Output of a DFT surrogate for possibly hypothetical materials (not simulated directly):

a-Se-Ge-Sb (14 at.% Ge and 11 at.% Sb, balance Se)
functional: ML-r2SCAN+D3
remark: a learned potential made the glass
formation energy: -0.10 eV/atom

a-S-As-Te-Se (19 at.% As, 19 at.% Te and 17 at.% Se, balance S)
functional: ML-r2SCAN+D3
remark: a learned potential made the glass
formation energy: 0.03 eV/atom

a-Si-Y-Sr-O (cation ratio Si:Y:Sr = 76:12:12)
functional: ML-r²SCAN
remark: a learned potential made the glass
formation energy: -3.08 eV/atom

a-Te-Ga-As-Si (31 at.% Ga, 28 at.% As and 8 at.% Si, balance Te)
functional: ML-r2SCAN+D3
remark: a learned potential made the glass
formation energy: -0.20 eV/atom

amorphous aluminum magnesium silicon oxide (Al0.5Mg0.42Si0.08O1.33)
functional: ML-r²SCAN
remark: a learned potential made the glass
formation energy: -3.00 eV/atom

amorphous Si59Mg33Ta8 oxynitride with 30% N
functional: ML-r²SCAN
remark: a learned potential made the glass
formation energy: -2.30 eV/atom

a-Te-Se-Ge-Ga (14 at.% Se, 12 at.% Ge and 4 at.% Ga, balance Te)
functional: ML-r2SCAN+D3
remark: a learned potential made the glass
formation energy: 0.01 eV/atom

amorphous silicon magnesium aluminum oxide (Si0.69Mg0.2Al0.11O1.745)
functional: ML-r²SCAN
remark: a learned potential made the glass
formation energy: -2.93 eV/atom

amorphous Si63Sr37 oxynitride with 29% N
functional: ML-r²SCAN
remark: a learned potential made the glass
formation energy: -2.52 eV/atom

amorphous silicon tantalum magnesium oxide (Si0.63Ta0.2Mg0.17O1.93)
functional: ML-r²SCAN
remark: a learned potential made the glass
formation energy: -2.92 eV/atom

a-Se-Ge-Ga (24 at.% Ge and 11 at.% Ga, balance Se)
functional: ML-r2SCAN+D3
remark: a learned potential made the glass
formation energy: -0.28 eV/atom

amorphous Si74Hf23Ta3 oxynitride with 28% N
functional: ML-r²SCAN
remark: a learned potential made the glass
formation energy: -2.38 eV/atom

a-Si17.7Y11.4Al8.3Ti2O44.3N16.4
functional: ML-r²SCAN
remark: a learned potential made the glass
formation energy: -2.70 eV/atom

amorphous silicon magnesium oxide (Si0.64Mg0.36O1.64)
functional: ML-r²SCAN
remark: a learned potential made the glass
formation energy: -2.91 eV/atom

a-Si25Al14.1O40.9N20.1
functional: ML-r²SCAN
remark: a learned potential made the glass
formation energy: -2.28 eV/atom

a-Se-Te-Si (28 at.% Te and 20 at.% Si, balance Se)
functional: ML-r2SCAN+D3
remark: a learned potential made the glass
formation energy: -0.19 eV/atom